Surrogate-model predictions

compound	method	remark	work of separation [J/m²]
β-Mn-type Mo3Al2C (100)/orthorhombic antiperovskite Sr3SiO (010) stack	ML-predicted r2SCAN+rVV10	this method failed a lab check: work of separation	2.16
cubic Ta3Al2C (110)/orthorhombic scandium monogermanide (010) stack	ML-predicted r2SCAN+rVV10	-	2.72
Pm-3m VTc(111) on I4/mcm KInTe2(100)	ML-predicted r2SCAN+rVV10	this method failed a lab check: work of separation	2.25
orthorhombic antimony selenide (100)/orthorhombic indium monosulfide (010) stack	ML-predicted r2SCAN+rVV10	-	0.39
tetragonal diiron boride (211)/cubic scandium monosulfide (100) stack	ML-predicted r2SCAN+rVV10	-	2.04
Ce(111) on NiSi2(111) (fluorite structure)	ML-predicted r2SCAN+rVV10	this method has passed no lab check, and failed one on pairs that react	3.11
matlockite-type lead fluorobromide (001)/cuprite cuprous oxide (110) stack	ML-predicted r2SCAN+rVV10	-	0.58
hexagonal niobium diselenide (0001)/hexagonal titanium (10-11) stack	ML-predicted r2SCAN+rVV10	-	2.96
tetragonal Zr3Si (100)/orthorhombic barium carbonate (101) stack	ML-predicted r2SCAN+rVV10	this method failed a lab check: work of separation	1.24
orthorhombic aluminum tantalate (010)/cubic Li2AgSb (100) stack	ML-predicted r2SCAN+rVV10	-	1.37
cubic sodium selenide (111)/orthorhombic thorium disulfide (001) stack	ML-predicted r2SCAN+rVV10	-	0.63
monoclinic niobium triselenide (10-1)/titanium disilicide (021) [Cmcm] stack	ML-predicted r2SCAN+rVV10	-	0.68
rhombohedral trinickel diselenide (10-11)/hexagonal PtSn (10-11) stack	ML-predicted r2SCAN+rVV10	-	1.6
marcasite-type nickel diantimonide (101)/hexagonal PtSb (10-11) stack	ML-predicted r2SCAN+rVV10	-	1.7
tetragonal yttrium disilicide (103)/tetragonal ditantalum boride (211) stack	ML-predicted r2SCAN+rVV10	-	3.46
cubic PdCu3 (100)/cubic TiIr3 (100) stack	ML-predicted r2SCAN+rVV10	-	5.21